Note: every value here is a machine-learned estimate of the named method's result; none was calculated or measured. Some random noise has been added.

Modelling Sn(100) bonded to V-ended V<sub>2</sub>AlC(0001) with N impurities at 5.2e14 cm⁻² in between (remark: this method has passed no lab check, and failed one on pairs that react) with ML-estimated r2SCAN+rVV10, one finds that the impurity-modified work of separation is about 1.8 J/m².
For one B atom in an interstitial position added to a dopant-vacancy complex of composition Ga2V in α-Ge, ML-estimated HSE06 gives the attachment energy (one extra neutral interstitial joining a neutral cluster, positive if bound) as 5.3 eV.
Density functional theory with ML-estimated r²SCAN puts the interfacial segregation energy for Au on Si(100) with Pd at an interstitial site at the interface (remark: an idealized interface) at about -0.9 eV.
With exchange and correlation described by ML-estimated r²SCAN, the work of separation (relaxed separated slabs minus the joined interface, per unit area, with the impurity on its preferred side) for a layer of TiN(001) on a substrate of NiGe(111) with H at 0.56 monolayer coverage sandwiched between them (remark: not checked against measurements) is 0.16 J/m².
System: Ta(110) deposited over N at 8.6 atoms per nm² on Ti<sub>2</sub>N(111) (remark: not checked against measurements); functional: ML-estimated r²SCAN; relaxed work of separation: 2.8 J/m².
